Rough figures, taken from calculations and perturbed at random

Task: estimate the approximate HSE06 result for a vacancy of O next to a vacancy of O in monoclinic HfO2 (P21/c).
Answer: Eb for (V_O-V_O)⁺¹ formed from V_O⁰ + V_O⁺¹ (positive means attraction) 0.03 eV

Task: estimate the approximate HSE06 result for Y replacing Al adjacent to Ca replacing Al in aluminum nitride.
Answer: Eb for neutral pair from neutral constituents (positive means attraction) -0.24 eV

Q: What does approximate HSE06 give for Sn replacing Ga adjacent to F replacing O in β-gallium oxide (C2/m)?
A: The (0/+2) level relative to the valence band maximum is 3.85 eV.